Machine-learning estimates, not calculations

1. cubic InTe(110)/tetragonal CoPt(001) interface: estimated r2SCAN+rVV10 ideal work of separation 2.6 J m⁻²
2. cubic LaCd(111)/orthorhombic ScSi(001) interface: estimated r2SCAN+rVV10 ideal work of separation 1.9 J m⁻²
3. Fm-3m SrO(100) on I4/mmm K2HgO2(001): estimated r2SCAN+rVV10 ideal work of separation 0.3 J m⁻²
4. CoAl(110)/SiO₂(100) (rutile structure) interface: estimated r2SCAN+rVV10 (remark: this method failed a lab check: a work of adhesion's change between two substrates) ideal work of separation 0.4 J m⁻²
5. orthorhombic HfGe₂(010)/tetragonal BiOCl(001) interface: estimated r2SCAN+rVV10 (remark: this method failed a lab check: work of separation) ideal work of separation 1.1 J m⁻²
6. cubic Dy₂O₃(110)/tetragonal Ga₂AsP(112) [zincblende (110)] interface: estimated r2SCAN+rVV10 ideal work of separation 1.4 J m⁻²
7. cubic FeCo(110)/cubic Fe(111) interface: estimated r2SCAN+rVV10 ideal work of separation 4.4 J m⁻²
8. Pm-3m ThTe(111) on I-42d CuInSe2(101): estimated r2SCAN+rVV10 (remark: this method failed a lab check: work of separation) ideal work of separation 2.4 J m⁻²
9. Ni(001) on LiAlO2(100) (γ-LiAlO2 structure): estimated r2SCAN+rVV10 (remark: this method failed a lab check: a work of adhesion's change between two substrates) ideal work of separation 1 J m⁻²
10. trigonal Ti₂O(101̄0)/cubic GaN(110) interface: estimated r2SCAN+rVV10 (remark: this method failed a lab check: work of separation) ideal work of separation 3.5 J m⁻²
11. tetragonal FePt(001)/cubic CdS(110) interface: estimated r2SCAN+rVV10 (remark: this method failed a lab check: work of separation) ideal work of separation 1.7 J m⁻²
12. orthorhombic ZrTe₅(021)/hexagonal WC(101̄1) interface: estimated r2SCAN+rVV10 ideal work of separation 2 J m⁻²